Predictions of a model fitted to DFT for known or invented materials

[ML-r²SCAN on a learned potential's paths] orthorhombic LaCu3Ge (space group Cmcm), La vacancy migration, path: the easiest: migration barrier = 1.7 eV
[ML-DD-RSH-CAM] orthorhombic CuAlZrS4 (space group Imma), Nb at the Zr position (remark: further charges may be stable): (1+/0) donor level above the valence band = 0.8 eV
[ML-HSE06 + SOC] interface of SiGe (Ge fraction 0.75) with SiGe (Ge fraction 0.28125), coherently strained to (110)-oriented GaAs (remark: this method failed a lab check): conduction band offset (Si0.71875Ge0.28125 relative to Si0.25Ge0.75) = -0.3 eV
[ML-r²SCAN+rVV10] (0 1 1) orthorhombic Y2Cu2O5 surface (space group Pnma): surface energy σ = 1.3 J/m^2
[ML-r²SCAN] orthorhombic Cs2U2S5 (space group Cmce): ε_elec from r2SCAN = 6.8
[ML-r²SCAN+rVV10] NaSnTe2 (space group C2/c), neutral Sn vacancy, Sn-rich: ΔEf = 1.4 eV
[ML-r²SCAN+rVV10] Mg27.3Hf5.6Sc5.6Si4.8O56.6 glass (remark: a learned potential made the glass): elastic modulus = 128 GPa
[ML-r²SCAN+rVV10] ThSe(100) on top of PbSe(100) (remark: this method failed a lab check): work of separation per unit area = 1.0 J/m^2
[ML-r²SCAN+rVV10 with HSE06 band edges] HfSiS(001)/Sc2Si2O7(110) interface (remark: this method failed a lab check): electron injection barrier = 2.6 eV
[ML-HSE06] CuHg2GaS4 (space group I-4), Cu vacancy (remark: further charges may be stable): (1+/0) donor level above the valence band = 0.1 eV
[ML-r²SCAN] tetragonal Mn2Bi17As18 (space group P4/m): formation enthalpy = 0.0 eV per atom
[ML-r²SCAN] (3 1 0) tetragonal Ti5FeSb2 surface (space group I4/mcm): surface energy σ = 1.4 J/m^2
[ML-HSE06] (0 0 1) monoclinic Zr3N4 surface (space group C2/m), from the bulk band edges: ionization potential (IP) = 5.8 eV
[ML-r²SCAN+rVV10 with HSE06 band edges] Re(10-10)/ML GaS (remark: this method failed a lab check): electron injection barrier = 0.9 eV
[ML-HSE06] Zr2Mo3C4N (space group C2): estimated band-gap energy = 0.0 eV
[ML-r²SCAN] Pt3Sc on a-SiO2 (remark: a learned potential made the glass): unrelaxed Wad = 1.1 J/m^2
[ML-r²SCAN with HSE06 band edges] monoclinic Ca2LaNbO6 (space group Pc), Zr at the La position, Δμ at the growth limit of lowest defect ΔHf (remark: further charges may be stable): defect formation energy E^f for a mid-gap Fermi level = -0.1 eV
[ML-r²SCAN] Hf24.9La11.7O55.1N8.2 glass (remark: a learned potential made the glass): zero-frequency dielectric constant = 22
[ML-r²SCAN] monoclinic Ti5Cr15TePN9 (space group P2_1/m): estimated band-gap energy = 0.0 eV
[ML-r²SCAN with HSE06 band edges] tetragonal In2S3, H at an interstitial site, Δμ at the growth limit of lowest defect ΔHf (remark: further charges may be stable): defect formation energy E^f for a mid-gap Fermi level = 0.3 eV
[ML-r²SCAN+rVV10] orthorhombic Ba3P2 (space group Pnma): electron effective mass = 0.6 m_0
[ML-r²SCAN with hybrid band edges] amorphous Zr0.6Hf0.4O1.71N0.19 on Ga2AsP (remark: a learned potential made the glass; this method failed a lab check): electron barrier height = 1.0 eV
[ML-r²SCAN+rVV10 with HSE06 band edges] Sm2O2Se(01-11)/BaS3(100) stack, coincidence cell 2 (remark: 4f levels left out): valence band offset (Sm2O2Se relative to BaS3) = 0.3 eV
[ML-HSE06 + SOC] interface of AlAs with AlAsP (P fraction 0.3125), coherently strained to (001)-oriented GaAs (remark: this method failed a lab check): conduction band offset (AlAs0.6875P0.3125 relative to AlAs) = -0.2 eV